Estimates from a network trained on simulations for materials that may not exist

YIn on top of Si(110), with interfacial Se was studied in ML-r2SCAN with HSE06 band edges (remark: this method failed a lab check), where its ΦBp equals 0.69 eV.
Within ML-r2SCAN with HSE06 band edges, YZn12 on top of InAs(110) (remark: this method failed a lab check) is found to have a ΦBp of 0.70 eV.
LaPt5 on Si(001), with segregated Ga was studied in ML-r2SCAN with HSE06 band edges (remark: this method failed a lab check), where its ΦBp equals 0.45 eV.
Within ML-r2SCAN with HSE06 band edges, AuSb2 on top of InAlP2(001) (remark: this method failed a lab check) is found to have a ΦBp of 0.99 eV.
Y5Si3 on top of O-terminated diamond(110) was studied in ML-r2SCAN with HSE06 band edges (remark: this method failed a lab check), where its ΦBp equals 1.90 eV.
ScRe2 on top of 4H-SiC(000-1) was studied in ML-r2SCAN with HSE06 band edges (remark: this method failed a lab check), where its ΦBp equals 2.01 eV.
ZrCr2 on top of InAlP2(001) was studied in ML-r2SCAN with HSE06 band edges (remark: this method failed a lab check), where its ΦBp equals 1.35 eV.
Within ML-r2SCAN with HSE06 band edges, V3Rh on top of InAlAs2(001) (remark: this method failed a lab check) is found to have a ΦBp of 0.71 eV.
Within ML-r2SCAN with HSE06 band edges, TaB on top of GaN(0001) (remark: this method failed a lab check) is found to have a ΦBp of 2.17 eV.
Within ML-r2SCAN with HSE06 band edges, Er3Si5 on top of ZnO(0001) (remark: this method failed a lab check; 4f levels left out) is found to have a ΦBp of 3.17 eV.
Within ML-r2SCAN with HSE06 band edges, AgZn on top of AlN(000-1) (remark: this method failed a lab check) is found to have a ΦBp of 1.96 eV.
Hf3Ge2 on top of Si(110) was studied in ML-r2SCAN with HSE06 band edges (remark: this method failed a lab check), where its ΦBp equals 0.78 eV.
LaIr5 on F-terminated diamond(110) was studied in ML-r2SCAN with HSE06 band edges (remark: this method failed a lab check), where its ΦBp equals 4.51 eV.
Rh2Sn on top of SiGe(100) was studied in ML-r2SCAN with HSE06 band edges (remark: this method failed a lab check), where its ΦBp equals 0.24 eV.
CoSn2 on top of Si(100) was studied in ML-r2SCAN with HSE06 band edges (remark: this method failed a lab check), where its ΦBp equals 0.51 eV.
Within ML-r2SCAN with HSE06 band edges, ScSe on top of CdZnTe2(001) (remark: this method failed a lab check) is found to have a ΦBp of 0.82 eV.
Within ML-r2SCAN with HSE06 band edges, WIr3 on top of β-Ga2O3(010) (remark: this method failed a lab check) is found to have a ΦBp of 3.35 eV.
Yb3Ge5 on top of ZnO(0001) was studied in ML-r2SCAN with HSE06 band edges (remark: this method failed a lab check), where its ΦBp equals 3.04 eV.
ZrAs on top of β-Ga2O3(-201) was studied in ML-r2SCAN with HSE06 band edges (remark: this method failed a lab check), where its ΦBp equals 4.48 eV.
Within ML-r2SCAN with HSE06 band edges, YRh2 on top of BAs(110) (remark: this method failed a lab check) is found to have a ΦBp of 0.33 eV.
Within ML-r2SCAN with HSE06 band edges, CuSe2 on AlP(001) (remark: this method failed a lab check) is found to have a ΦBp of 1.40 eV.
Ta2Si on AlGaAs2(001) was studied in ML-r2SCAN with HSE06 band edges (remark: this method failed a lab check), where its ΦBp equals 0.87 eV.
ZrPt3 on top of Ge(110) was studied in ML-r2SCAN with HSE06 band edges (remark: this method failed a lab check), where its ΦBp equals 0.10 eV.
Within ML-r2SCAN with HSE06 band edges, YC2 on top of Si(100), with interfacial Ti (remark: this method failed a lab check) is found to have a ΦBp of 0.79 eV.
MoNi4 on top of BAs(001) was studied in ML-r2SCAN with HSE06 band edges (remark: this method failed a lab check), where its ΦBp equals 0.39 eV.
Sc5Si3 on top of 6H-SiC(000-1) was studied in ML-r2SCAN with HSE06 band edges (remark: this method failed a lab check), where its ΦBp equals 1.94 eV.
HfN on Si(001), with segregated Bi was studied in ML-r2SCAN with HSE06 band edges (remark: this method failed a lab check), where its ΦBp equals 0.67 eV.
Within ML-r2SCAN with HSE06 band edges, TaAl3 on GaN(0001) (remark: this method failed a lab check) is found to have a ΦBp of 2.47 eV.
Nb3Ir on top of BP(110) was studied in ML-r2SCAN with HSE06 band edges (remark: this method failed a lab check), where its ΦBp equals 0.73 eV.
Ta3B4 on top of Si(110), with interfacial Hf was studied in ML-r2SCAN with HSE06 band edges (remark: this method failed a lab check), where its ΦBp equals 0.65 eV.
Within ML-r2SCAN with HSE06 band edges, ScCu2Ga on top of CdTe(001) (remark: this method failed a lab check) is found to have a ΦBp of 1.12 eV.
ScPd3 on top of AlAs(110) was studied in ML-r2SCAN with HSE06 band edges (remark: this method failed a lab check), where its ΦBp equals 1.19 eV.